Estimates, from a fitted model

For each compound: ML-estimated band gap [electronvolts]; ML-estimated isotropic shear modulus [gigapascals]; ML-estimated highest phonon frequency [cm⁻¹]; ML-estimated bulk modulus [GPa]; ML-estimated high-frequency dielectric constant
Ge0.8Sn0.2H2, 3.69 9.3 2188 13 4.8
Na2YCuS3, 2.42 27.0 319 49 5.0
Tl0.8In0.7Sn0.3Se2, 1.68 13.0 232 24 7.7
LiSi1.8Zr0.2N3, 5.23 99 1034 150 4.2
Ba4Ge3Br2O9 (P6_3), 4.55 26.1 840 58 3.1
Cs2CdSn2.5Si0.5Se8 (P212121), 2.05 9.5 396 17 5.2
CsScSe2, 2.38 24.6 265 42 5.7
Ba5Ag6Sn7S18, 1.99 18.8 324 35 6.6
Br1.8Cl0.2O5, 3.55 11.0 1024 18 3.8
Ca2Mg0.9Ni0.1Si2O7, 5.97 38.1 1033 100 2.6
Ag3MnS0.26Se3.74, 0.94 11.5 293 43 9
Y2Se3O12, 5.10 25.1 976 50 2.9
In2Ag14GeSe9S3, 0.99 13.4 320 47 8
Nb0.2V3.8O7, 0.53 78 736 200 8
K3Y2Cu3S7, 1.92 22.8 342 41 5.3
Ga5Si(PbS3)4, 2.43 19.1 536 37 6.8
SrLaCoO3, 1.55 57 585 110 4.9
CeAgZnSb0.08P1.92, 0.69 37.9 310 75 15
BeAg2SnTe4, 0.91 17.2 461 41 10
In0.6Ga0.4AgSe2, 1.47 15.2 248 47 7.1
RbLi2GaTe3, 2.07 10.2 360 19 5.3
Rb2Pr4Cl9O2, 5.37 17.2 440 34 3.2
Ag2CdSiS4, 2.72 17.5 533 61 5.5
Ba0.25Cu0.75B4O7, 3.48 63 1496 100 2.8